# Values estimated by a neural network

According to ML-r²SCAN, NaNO3 (space group R3m) has an electron density of states mass of 3.8 m_e. At the ML-r²SCAN level, NpRb3Na2O6 (space group #12) shows an electron density of states mass of 34 m_e. According to ML-r²SCAN+rVV10, C10H12N4O2SeHg (space group P-1) has an electron density of states mass of 5.6 m_e. At the ML-r²SCAN+rVV10 level, RbNa2Al4Hf6N13 (space group P-1) shows an electron density of states mass of 1.68 m_e. At the ML-r²SCAN+rVV10 level, Bi4S3O3 (space group Cm) shows an electron density of states mass of 0.67 m_e. At the ML-r²SCAN+U+rVV10 level, VO5As (space group #14) shows an electron density of states mass of 8.5 m_e. According to ML-r²SCAN+U, GdMo3B4O12 (space group #155) has an electron density of states mass of 21.7 m_e. According to ML-r²SCAN+U, PrTi3O8 (space group #36) has an electron density of states mass of 4.8 m_e. At the ML-r²SCAN+U+rVV10 level, C2H14Mn2N2O10As2 (space group P1) shows an electron density of states mass of 0.55 m_e. At the ML-r²SCAN level, BeMnSiO5H (space group #7) shows an electron density of states mass of 5.8 m_e. According to ML-r²SCAN+rVV10, Bi2Au2KNa3 (space group #6) has an electron density of states mass of 0.51 m_e. At the ML-r²SCAN+rVV10 level, Se13H18O2 (space group #2) shows an electron density of states mass of 2.27 m_e. At the ML-r²SCAN+rVV10 level, VBa2SeS2 (space group #12) shows an electron density of states mass of 1.76 m_e. According to ML-r²SCAN+U, Cr4MnMgO8 (space group #216) has an electron density of states mass of 1.54 m_e. At the ML-r²SCAN+U level, NbCo3O8 (space group #1) shows an electron density of states mass of 10.8 m_e. According to ML-r²SCAN, Ca3P14 (space group P21/c) has an electron density of states mass of 2.03 m_e.